Surrogate-model predictions

rock salt-type CaO(110) covered by Ba(110)
functional: ML-predicted r2SCAN+rVV10
remark: this method failed a lab check: a work of adhesion's change between two substrates
separation work: 1.11 J m⁻²

P63/mcm Sc5Si3(10-10) on Ia-3 La2O3(110)
functional: ML-predicted r2SCAN+rVV10
remark: this method failed a lab check: work of separation
ideal work of separation (W<sub>sep</sub>): 1.86 J m⁻²